Surrogate-model predictions

Task: estimate the ML-estimated r2SCAN+rVV10 result for a nickel(111) coating on diniobium carbide (01$\bar{1}$2) (remark: this method has passed no lab check, and failed one on pairs that react).
Answer: work of interfacial separation per unit area 3.77 J m-2

Q: What does ML-estimated r2SCAN+rVV10 give for zinc antimonate (101) on top of barium indate (100)?
A: The interface separation energy is 2.24 J m-2.

Task: estimate the ML-estimated r2SCAN+rVV10 result for LiTl(110) on top of tetrairon nitride (110).
Answer: interface separation energy 1.78 J m-2

Q: What does ML-estimated r2SCAN+rVV10 give for a CuAu(101) coating on rutile-type silica(110) (remark: this method failed a lab check: a work of adhesion's change between two substrates)?
A: The work of interfacial separation per unit area is 0.7 J m-2.

Q: What does ML-estimated r2SCAN+rVV10 give for vanadium(100) on top of erbium antimonide (100)?
A: The interface separation energy is 2.85 J m-2.

Task: estimate the ML-estimated r2SCAN+rVV10 result for dicobalt boride (101) on top of scandium(III) telluride (001) (remark: this method failed a lab check: work of separation).
Answer: interface separation energy 1.41 J m-2

Task: estimate the ML-estimated r2SCAN+rVV10 result for tantalum diantimonide (001) on top of lanthanum fluoride selenide (0001) (remark: this method failed a lab check: work of separation).
Answer: interface separation energy 0.65 J m-2

Task: estimate the ML-estimated r2SCAN+rVV10 result for beryllium(10$\bar{1}$0) on top of Nb$_5$Se$_4$(100).
Answer: interface separation energy 0.97 J m-2

Q: What does ML-estimated r2SCAN+rVV10 give for V$_3$B$_4$(110) on top of hexagonal molybdenum ditelluride (0001) (remark: this method failed a lab check: work of separation)?
A: The interface separation energy is 0.94 J m-2.

Task: estimate the ML-estimated r2SCAN+rVV10 result for iron platinum (001) on top of PdCu$_3$(111).
Answer: interface separation energy 3.57 J m-2

Q: What does ML-estimated r2SCAN+rVV10 give for Pm-3m TmTl(111) on Pnma BeAl2O4(100) (remark: this method failed a lab check: work of separation)?
A: The interface separation energy is 2.5 J m-2.

Q: What does ML-estimated r2SCAN+rVV10 give for P6/mmm YGa2(0001) on Fd-3m NdPt2(111)?
A: The interface separation energy is 2.94 J m-2.

Task: estimate the ML-estimated r2SCAN+rVV10 result for red lead (100) on top of tetragonal barium titanate (110).
Answer: interface separation energy 1.16 J m-2

Task: estimate the ML-estimated r2SCAN+rVV10 result for YNi$_2$(111) on top of molybdenum disilicide (101).
Answer: interface separation energy 3.73 J m-2

Q: What does ML-estimated r2SCAN+rVV10 give for TaNi$_2$(110) on top of cadmium fluoride (111) (remark: this method failed a lab check: work of separation)?
A: The interface separation energy is 1.47 J m-2.

Q: What does ML-estimated r2SCAN+rVV10 give for niobium-germanium(100) on top of VIr$_3$(110)?
A: The interface separation energy is 5.87 J m-2.